Machine-learning estimates, not calculations

Within surrogate r2SCAN+rVV10, AgCd$_{2}$GaS$_{4}$(010) covered by Nb$_{4}$O$_{5}$(101) (remark: this method failed a lab check: work of separation) is found to have an interfacial work of separation of 1.5 J/m².

Ti(0001) covered by FeAl$_{6}$(100) was studied in surrogate r2SCAN+rVV10, where its interfacial work of separation equals 3.7 J/m².

Within surrogate r2SCAN+rVV10, P4/mmm FePt(001) on I4/m Ga2Te5(100) (remark: this method failed a lab check: work of separation) is found to have an interfacial work of separation of 2.1 J/m².

Within surrogate r2SCAN+rVV10, Ru(0001) deposited on KBr(110) (remark: this method failed a lab check: a work of adhesion's change between two substrates) is found to have an interfacial work of separation of 0.7 J/m².

Within surrogate r2SCAN+rVV10, Nb$_{2}$B$_{3}$(010) covered by Pm(0001) is found to have an interfacial work of separation of 3.1 J/m².

Within surrogate r2SCAN+rVV10, NiGe(001) covered by Hf$_{2}$Si(101) is found to have an interfacial work of separation of 3.3 J/m².

Within surrogate r2SCAN+rVV10, Au(111) deposited on LaAlO$_{3}$(10−14) (remark: this method failed a lab check: a work of adhesion's change between two substrates) is found to have an interfacial work of separation of 0.8 J/m².

CuAlTe$_{2}$(110) covered by LuPd(110) was studied in surrogate r2SCAN+rVV10 (remark: this method failed a lab check: work of separation), where its interfacial work of separation equals 1.6 J/m².

LiTa$_{3}$O$_{8}$(110) covered by Na$_{3}$OCl(110) was studied in surrogate r2SCAN+rVV10, where its interfacial work of separation equals 0.6 J/m².

Within surrogate r2SCAN+rVV10, AlInAs$_{2}$(100) [zincblende (110)] covered by ZnFe$_{2}$O$_{4}$(111) is found to have an interfacial work of separation of 1.4 J/m².

Within surrogate r2SCAN+rVV10, WC(10-11) covered by Ti$_{2}$GaC(0001) is found to have an interfacial work of separation of 5 J/m².

Within surrogate r2SCAN+rVV10, Fe$_{3}$Al$_{2}$Si$_{4}$(010) covered by Cr(100) is found to have an interfacial work of separation of 3.4 J/m².

BiTi$_{8}$O$_{7}$(010) covered by HoRh(110) was studied in surrogate r2SCAN+rVV10, where its interfacial work of separation equals 2.3 J/m².

Within surrogate r2SCAN+rVV10, BaSiO$_{3}$(001) covered by TlInTe$_{2}$(211) is found to have an interfacial work of separation of 0.6 J/m².

Within surrogate r2SCAN+rVV10, YPd$_{3}$(100) covered by PdCoO$_{2}$(01-15) is found to have an interfacial work of separation of 3 J/m².

Within surrogate r2SCAN+rVV10, KTbS$_{2}$(10-11) covered by ZrGe$_{2}$(010) (remark: this method failed a lab check: work of separation) is found to have an interfacial work of separation of 1 J/m².

Within surrogate r2SCAN+rVV10, TbTe(100) covered by Rh$_{2}$P(110) is found to have an interfacial work of separation of 1.9 J/m².

Within surrogate r2SCAN+rVV10, Gd$_{3}$NbO$_{7}$(111) covered by MgAl$_{2}$C$_{2}$(10-11) is found to have an interfacial work of separation of 1.9 J/m².

MgBe$_{2}$N$_{2}$(10-11) covered by MoN(10-10) was studied in surrogate r2SCAN+rVV10 (remark: this method failed a lab check: work of separation), where its interfacial work of separation equals 1.4 J/m².

YOF(0001) covered by LaNi$_{2}$(111) was studied in surrogate r2SCAN+rVV10 (remark: this method failed a lab check: work of separation), where its interfacial work of separation equals 0.6 J/m².

Ta(110) deposited on TaN-ended tungsten carbide-type TaN(10−11) was studied in surrogate r2SCAN+rVV10 (remark: this method has passed no lab check, and failed one on pairs that react), where its interfacial work of separation equals 5 J/m².

Within surrogate r2SCAN+rVV10, NbPd$_{3}$(112) covered by SmRh(111) is found to have an interfacial work of separation of 3.4 J/m².

PdS(110) covered by MgSe$_{2}$(110) was studied in surrogate r2SCAN+rVV10, where its interfacial work of separation equals 0.7 J/m².

I41/a BaMoO4(001) on Cmcm KCuO2(010) was studied in surrogate r2SCAN+rVV10, where its interfacial work of separation equals 0.2 J/m².